1. In0.1875Ga0.8125As0.625Sb0.375/InSb, pseudomorphic on In0.75Ga0.25As(001): ML-HSE06+SOC (remark: this method failed a lab check) hole barrier from the first layer into the second -0.7 eV
2. Hg0.3125Cd0.6875S/InP on Si(001): ML-HSE06+SOC (remark: this method failed a lab check) hole barrier from the first layer into the second -0.7 eV
3. In0.125Al0.875As0.0625Sb0.9375/In0.375Al0.5Ga0.125As0.5Sb0.5 on In0.25Al0.75Sb(001): ML-HSE06+SOC (remark: this method failed a lab check) hole barrier from the first layer into the second 0.0 eV
4. InGaP (43.75% In)/AlGaP (6.25% Al), pseudomorphic on GaAs(001): ML-HSE06+SOC (remark: this method failed a lab check) hole barrier from the first layer into the second -0.1 eV
5. Zn0.25Mg0.75S0.75Se0.25/SiSn (9.375% Sn), pseudomorphic on Si0.59Ge0.41(001): ML-HSE06+SOC (remark: this method failed a lab check) hole barrier from the first layer into the second -1.9 eV
6. Zn0.1875Mg0.8125Se0.6875Te0.3125/MgTe, pseudomorphic on Hg0.6875Zn0.3125Se(001): ML-HSE06+SOC (remark: this method failed a lab check) hole barrier from the first layer into the second -0.4 eV
7. In0.125Al0.625Ga0.25As0.4375P0.5625/AlAsP (43.75% P), pseudomorphic on GaAs(001): ML-HSE06+SOC (remark: this method failed a lab check) hole barrier from the first layer into the second 0.2 eV
8. InGaAs (37.5% In)/AlGaAs (93.75% Al), pseudomorphic on GaAs(110): ML-HSE06+SOC (remark: this method failed a lab check) hole barrier from the first layer into the second 0.7 eV